junction between InAs₀.₆₈₇₅P₀.₃₁₂₅ and GaAs, strained to AlSb (001)
functional: ML-HSE06 + spin-orbit coupling
remark: this method failed a lab check
hole barrier from the first layer into the second: -0.4 eV

GaPSeSi (R3m, No. 160)
functional: ML-r2SCAN+rVV10
hole mass: 0.4 m_e

Be₅PoTe₄ (R3m, No. 160), temperature: 300
functional: ML-r2SCAN+rVV10
mean lattice thermal conductivity with one isotope of each element at 300 K by the Boltzmann equation in r2SCAN: 63 W/(m K)

AuGa₂/ZnTe (001) stack
functional: ML-r²SCAN
interface energy: 0.6 J/m²

Cd7MgIn16Br32 (C2/m)
functional: ML-HSEsol
predicted band gap: 2.5 eV

Pd₂Ge/F-terminated diamond (110) stack
functional: ML-r2SCAN with HSE06 band edges
remark: this method failed a lab check
electron barrier: 0.9 eV

amorphous 85.2TiO₂-9.3Ta₂O₅-5.5HfO₂ (mol%)
functional: ML-r2SCAN+rVV10
remark: a learned potential made the glass
density: 5.1 g/cm³

BaCu₉Si₄ (Fm-3m, No. 225), (1 1 1) face
functional: ML-r²SCAN
surface energy: 1.3 J/m2

BaCrO₆Re (P312, No. 149), (0001) face
functional: ML-r²SCAN
ionization potential: 2.5 eV

amorphous 67.9SiO₂-28.2Al₂O₃-3.8ZnO (mol%)
functional: ML-r2SCAN+rVV10
remark: a learned potential made the glass
density: 2.6 g/cm³

Li12Al3Si4 (I-43d)
functional: ML-r²SCAN
predicted band gap: 0.0 eV

Ag2ZnGeTe4 (I-4), at 300 K
functional: ML-r2SCAN+rVV10
isotopically pure lattice thermal conductivity: 1.2 W/(m K)

SrNbO3 (Pnma), neutral O vacancy, O-rich
functional: ML-r²SCAN
formation energy: 6.4 eV

Br₄CaI₄Rb₆ (P-1, No. 2)
functional: ML-HSE
predicted band gap: 4.9 eV

ordered In₀.₇₅Ga₀.₂₅Se₀.₁₂₅S₀.₈₇₅ (Pm, No. 6)
functional: ML-r2SCAN+rVV10
hole mass: 0.9 m_e

AuErHg₄ (P6/mmm, No. 191)
functional: ML-r2SCAN, quasi-harmonic to first order
mean linear thermal expansion at 300 K by r2SCAN: 23 10⁻⁶/K

In₁₆SiY₂ (R3m, No. 160)
functional: ML-r²SCAN
plasma frequency: 4.4 eV

Td-MoTe₂/monolayer SnSe
functional: ML-r2SCAN+rVV10 with HSE06 band edges
remark: this method failed a lab check
electron barrier: 1.4 eV

NiZr on amorphous HfO2
functional: ML-r²SCAN
remark: a learned potential made the glass; this method failed a lab check
effective work function: 3.6 eV

Ge₆KLa₁₅Te₁₂ (P-31m, No. 162)
functional: ML-r²SCAN
shear modulus: 23 GPa

Hf8Co10Ni3 (Fmmm)
functional: ML-r²SCAN
formation energy: -0.3 eV/atom

Y2MnPuO6 (R3)
functional: ML-r2SCAN+U
hole mass: 10 m_e

Be₂HgS₃ (P42₁2, No. 90), (1 0 0) face
functional: ML-r2SCAN+rVV10
ionization potential: 6.4 eV

CdF₂ (111) [Fm-3m] deposited on LiNbO₂ (0001) [P6₃/mmc]
functional: ML-r2SCAN+rVV10 with HSE06 band edges
valence offset (film less substrate): -5.0 eV

GeIn4Se7 (P-3m1), In vacancy
functional: ML-r2SCAN+rVV10 with HSE06 band edges
remark: further charges may be stable
transition level above valence band (0/-1): 0.2 eV

FeIrPb (Pnma, No. 62)
functional: ML-r²SCAN
plasma frequency: 3.6 eV

junction between In₀.₇₅Ga₀.₂₅As₀.₈₇₅Sb₀.₁₂₅ and Al₀.₆₂₅Ga₀.₃₇₅Sb, strained to AlSb (001)
functional: ML-HSE06 + spin-orbit coupling
remark: this method failed a lab check
electron barrier from the first layer into the second: 1.4 eV

C₄H₁₁GaN₂S₂ (P2₁/c, No. 14), (0 0 1) face
functional: ML-r²SCAN
surface energy: 0.1 J/m2

Ag (111)–V-ended V₃Si (111) (A15 type) interface
functional: ML-r2SCAN+rVV10
remark: this method failed a lab check
work of separation: 2.6 J/m²

Pcca BiGaO3(100) on P41212 SiO2(001)
functional: ML-r2SCAN+rVV10 with HSE06 band edges
valence offset (film less substrate): 1.9 eV

MgB₂ (0001) [P6/mmm]/ZrO₂ (110) [Pca2₁] stack, lattice match 3
functional: ML-r2SCAN+rVV10
remark: this method failed a lab check
work of separation: 1.9 J/m²

BaBiRb (P4/nmm, No. 129), (1 1 2) face, from the bulk band edges
functional: ML-r2SCAN+rVV10
ionization potential: 2.8 eV